Estimated by a model fitted to DFT

1. bixbyite In2O3, (Li_In + O_i) complex: ML-predicted HSE06 complex binding energy (energy released on pairing) for Li_In[-1] + O_i[+1] → (Li_In–O_i)[0] 2.43 eV
2. wurtzite ZnO (No. 186), (Al_Zn + S_O) complex: estimated HSE06 complex binding energy (energy released on pairing) for Al_Zn[+1] + S_O[0] → (Al_Zn–S_O)[+1] -0.33 eV
3. rutile SnO2 (P42/mnm), Ca on Sn's site next to Sb on Sn's site: surrogate HSE06 (remark: shallow levels aren't counted) (+1/0) charge transition level above the VBM 0.49 eV
4. m-ZrO2, (Ge_Zr + W_Zr) complex: ML-estimated HSE06 complex binding energy (energy released on pairing) for Ge_Zr[0] + W_Zr[+1] → (Ge_Zr–W_Zr)[+1] 0.25 eV
5. theta-Al2O3 (C2/m), La on Al's site next to interstitial vanadium (V, which isn't a vacancy): ML-HSE06 (remark: shallow levels aren't counted) (+1/0) charge transition level above the VBM 5.06 eV
6. diamond cubic Si, (Al_Si + Zn_Si) complex: ML-predicted HSE06 (remark: shallow levels aren't counted) (0/-1) charge transition level above the VBM 0.28 eV
7. ferroelectric orthorhombic HfO2, (La_Hf + W_Hf) complex: ML-estimated HSE06 complex binding energy (energy released on pairing) for La_Hf[-1] + W_Hf[-4] → (La_Hf–W_Hf)[-5] -0.12 eV
8. beta-Ga2O3, (Na_Ga + Sn_Ga) complex: ML-HSE06 (remark: shallow levels aren't counted) (0/-1) charge transition level above the VBM 1.01 eV
9. 3C-SiC (F-43m), Sc on Si's site next to interstitial Li: estimated HSE06 (remark: shallow levels aren't counted) (+1/0) charge transition level above the VBM 0.09 eV
10. diamond-cubic Ge, substitutional antimony impurity adjacent to interstitial vanadium: ML-estimated HSE06 complex binding energy (energy released on pairing) for Sb_Ge[+1] + vanadium_i[0] → (Sb_Ge–vanadium_i)[+1] 0.16 eV
11. cubic Y2O3 (Ia-3), Mg on Y's site next to Ti on Y's site: ML-predicted HSE06 complex binding energy (energy released on pairing) for Mg_Y[-1] + Ti_Y[0] → (Mg_Y–Ti_Y)[-1] 0.16 eV
12. BeO (No. 186), diffusion of the C_O-Vac_O complex, wurtzite, q=-2: surrogate r²SCAN migration barrier 5.18 eV
13. diamond (C), (Ge_C + Pd_C) complex: ML-predicted HSE06 (remark: shallow levels aren't counted) (-1/-2) charge transition level above the VBM 4.36 eV
14. wurtzite AlN (P63mc), O on N's site next to interstitial Fe: ML-HSE06 complex binding energy (energy released on pairing) for O_N[+1] + Fe_i[0] → (O_N–Fe_i)[+1] 0.3 eV
15. α-GaN, (F_i + Li_i) complex: ML-HSE06 (remark: shallow levels aren't counted) (+2/0) charge transition level above the VBM 0.28 eV
16. alpha-quartz GeO2 (P3121), N on O's site next to Ti on Ge's site: ML-predicted HSE06 complex binding energy (energy released on pairing) for Fermi level at the host's own trapped hole's level 0.81 eV
17. α-quartz SiO2 (No. 154), (As_O + N_O) complex: ML-estimated HSE06 (remark: shallow levels aren't counted) (+2/+1) charge transition level above the VBM 1.68 eV
18. hexagonal La2O3 (P-3m1), Cu on La's site next to Sn on La's site: ML-predicted HSE06 complex binding energy (energy released on pairing) for Fermi energy at mid-gap 0.58 eV
19. rutile TiO2 (P42/mnm), I on O's site next to P on Ti's site: ML-HSE06 complex binding energy (energy released on pairing) for neutral pair from neutral constituents 0.35 eV
20. Cu2O (No. 224), tantalum hopping between interstitial positions, cuprite, q=+1: ML-r²SCAN migration barrier 0.78 eV
21. zinc-blende GaAs, (Na_Ga + O_i) complex: estimated HSE06 complex binding energy (energy released on pairing) for Na_Ga[0] + O_i[0] → (Na_Ga–O_i)[0] 0.68 eV
22. beta-Si3N4 (No. 176), (Mn_Si + H_i) complex: surrogate HSE06 complex binding energy (energy released on pairing) for Mn_Si[0] + H_i[+1] → (Mn_Si–H_i)[+1] 0.25 eV
23. Sc2O3 (No. 206), copper hopping between interstitial positions, bixbyite, q=+2: ML-predicted HSE06 migration barrier 1.1 eV
24. molybdenite (MoS2) (No. 194), (La_Mo + Nb_Mo) complex: ML-predicted HSE06 complex binding energy (energy released on pairing) for La_Mo[+1] + Nb_Mo[-1] → (La_Mo–Nb_Mo)[0] 0.53 eV
25. zinc-blende ZnSe (F-43m), In on Zn's site next to O on Se's site: ML-predicted HSE06 (remark: shallow levels aren't counted) (+1/-1) charge transition level above the VBM 2.38 eV
26. BN (F-43m), As on N's site next to interstitial F: surrogate HSE06 (remark: shallow levels aren't counted) (+3/+2) charge transition level above the VBM 0.07 eV
27. ZrSiO4 (No. 141), selenium hopping between interstitial positions, zircon-type, q=+2: estimated r²SCAN migration barrier 0.79 eV
28. c-BAs, (Be_B + W_B) complex: ML-estimated HSE06 complex binding energy (energy released on pairing) for neutral pair from neutral constituents 1.89 eV
29. HfZrO4 (Pc), C on O's site next to interstitial Na, an ordered alloy: estimated HSE06 (remark: shallow levels aren't counted) (-1/-3) charge transition level above the VBM 5.53 eV